{"formula": "amorphous zinc tin zirconium indium oxide (Zn0.57Sn0.23Zr0.17In0.03O1.415)", "xc": "ML-r²SCAN+rVV10", "remark": "a learned potential made the glass", "mass density ρm [g/cc]": 5.9}
{"formula": "yttrium orthotantalate", "sg": "P2/c", "case": "substitutional Ba impurity at the Y site", "xc": "an ML model of the study of a defect (r²SCAN, against HSE06's band edges, with one trapped carrier's self-interaction removed)", "remark": "further charges may be stable", "energy of formation of the defect with the Fermi energy at the gap centre, in the growth limit that favours it [eV]": 1.6}
{"formula": "amorphous titanium hafnium aluminum oxide (Ti0.48Hf0.42Al0.1O1.95)", "xc": "ML-r²SCAN", "remark": "a learned potential made the glass", "zero-frequency dielectric constant": 22}
{"formula": "K12PdTi11S30", "sg": "P1", "case": "substitutional O impurity at the S site, in the growth regime where the defect forms most readily", "xc": "ML-r²SCAN with HSE06 band edges", "remark": "further charges may be stable", "E_form (EF at midgap) [eV]": 0.4}